Machine-learning estimates, not calculations

surrogate r²SCAN+rVV10 run on film of R32 trinickel diselenide (10-11) on I4/mmm Y2BiO2(001) finished: work of separation W_sep = 2.29 J m-2
surrogate r²SCAN+rVV10 run on F-43m AlAs(110) on P4/nmm LaCuOS(102) finished: work of separation W_sep = 1.07 J m-2
surrogate r²SCAN+rVV10 run on film of Pm-3m YZn(100) on Im-3m niobium(100) finished: work of separation W_sep = 3.29 J m-2
surrogate r²SCAN+rVV10 run on film of P-3m1 Ni2In3(0001) on Pm-3n Nb3Au(111) finished: work of separation W_sep = 3.37 J m-2
surrogate r²SCAN+rVV10 run on film of P4/mmm FeNi(100) on Pm-3m barium zirconate (100) (remark: this method failed a lab check: work of separation) finished: work of separation W_sep = 1.47 J m-2
surrogate r²SCAN+rVV10 run on film of Pnma dinickel silicide (101) on P-421c tetrapalladium sulfide (110) finished: work of separation W_sep = 3.75 J m-2
surrogate r²SCAN+rVV10 run on film of Pm-3m LiTl(110) on Fm-3m cesium zirconium chloride (110) (remark: this method failed a lab check: work of separation) finished: work of separation W_sep = 0.27 J m-2
surrogate r²SCAN+rVV10 run on Pnma LaAsTe(001) on Fm-3m Li2S(110) finished: work of separation W_sep = 0.58 J m-2
surrogate r²SCAN+rVV10 run on film of P63/mmc Zr2InN(0001) on Pnnm iron diphosphide (010) (remark: this method failed a lab check: work of separation) finished: work of separation W_sep = 3.87 J m-2
surrogate r²SCAN+rVV10 run on beryllium(0001) deposited on B-ended scandium diboride (0001) (aluminium diboride type) (remark: this method has passed no lab check, and failed one on pairs that react) finished: work of separation W_sep = 4.43 J m-2
surrogate r²SCAN+rVV10 run on film of P21/m zirconium trisulfide (001) on P63/mmc indium monoselenide (0001) finished: work of separation W_sep = 0.27 J m-2
surrogate r²SCAN+rVV10 run on I4/mcm CuAl2(101) on R-3 Pd20Te7(01-12) finished: work of separation W_sep = 2.9 J m-2
surrogate r²SCAN+rVV10 run on Im-3m V(100) on Im-3m Na(111) finished: work of separation W_sep = 0.99 J m-2
surrogate r²SCAN+rVV10 run on film of Pm-3m barium stannate (100) on Fd-3m germanium(110) finished: work of separation W_sep = 1.3 J m-2
surrogate r²SCAN+rVV10 run on film of Fm-3m copper(100) on I-43d Sc4C3(110) (remark: this method failed a lab check: work of separation) finished: work of separation W_sep = 2.29 J m-2
surrogate r²SCAN+rVV10 run on film of Cmcm scandium digermanide (010) on Fddd RuGa2(111) (remark: this method failed a lab check: work of separation) finished: work of separation W_sep = 2.36 J m-2
surrogate r²SCAN+rVV10 run on La(111) on MoC(10−10) (tungsten carbide structure) (remark: this method has passed no lab check, and failed one on pairs that react) finished: work of separation W_sep = 3.68 J m-2
surrogate r²SCAN+rVV10 run on film of Im-3m tantalum(110) on P42/mnm tin dioxide (110) (remark: this method failed a lab check: work of separation) finished: work of separation W_sep = 3.18 J m-2
surrogate r²SCAN+rVV10 run on film of P6/mmm YGa2(10-11) on P63/mmc zirconium(0001) finished: work of separation W_sep = 2.9 J m-2
surrogate r²SCAN+rVV10 run on film of Pm-3m LaZn(110) on P63/mmc terbium(0001) finished: work of separation W_sep = 2.03 J m-2
surrogate r²SCAN+rVV10 run on film of Fm-3m cesium hexachlorostannate (111) on P-3m1 hafnium disulfide (0001) finished: work of separation W_sep = 0.25 J m-2
surrogate r²SCAN+rVV10 run on cobalt(0001) deposited on nickel monosilicide (011) (MnP type) (remark: this method has passed no lab check, and failed one on pairs that react) finished: work of separation W_sep = 3.53 J m-2
surrogate r²SCAN+rVV10 run on palladium(111) deposited on dinickel boride (101) (CuAl2 type) (remark: this method has passed no lab check, and failed one on pairs that react) finished: work of separation W_sep = 4.15 J m-2
surrogate r²SCAN+rVV10 run on film of Fd-3m germanium(110) on R-3m KHoS2(10-14) finished: work of separation W_sep = 0.57 J m-2
surrogate r²SCAN+rVV10 run on film of Cmcm YGe3(010) on Cmc21 Bi2GeO5(100) (remark: this method failed a lab check: work of separation) finished: work of separation W_sep = 3.16 J m-2
surrogate r²SCAN+rVV10 run on Mg(0001) on La-ended La2SiO5(010) (X1 oxyorthosilicate structure) (remark: this method failed a lab check: a work of adhesion's change between two substrates) finished: work of separation W_sep = 0.85 J m-2
surrogate r²SCAN+rVV10 run on Pbam Ru5Si3(110) on Pnma YScO3(100) (remark: this method failed a lab check: work of separation) finished: work of separation W_sep = 1.64 J m-2
surrogate r²SCAN+rVV10 run on P-3m1 Ta2C(01-11) on P42/mnm ZnF2(100) (remark: this method failed a lab check: work of separation) finished: work of separation W_sep = 1.51 J m-2
surrogate r²SCAN+rVV10 run on film of Cmmm Ta5B6(111) on Pnnm platinum digermanide (110) finished: work of separation W_sep = 2.79 J m-2
surrogate r²SCAN+rVV10 run on film of Fm-3m Co2MnGe(110) on P-3m1 BaMg2As2(0001) (remark: this method failed a lab check: work of separation) finished: work of separation W_sep = 1.63 J m-2
surrogate r²SCAN+rVV10 run on I4/mcm Mo5Si3(100) on R-3m KPrO2(0001) (remark: this method failed a lab check: work of separation) finished: work of separation W_sep = 0.65 J m-2
surrogate r²SCAN+rVV10 run on film of Fm-3m lanthanum bismuthide (100) on Fm-3m germanium telluride (100) (remark: this method failed a lab check: work of separation) finished: work of separation W_sep = 0.79 J m-2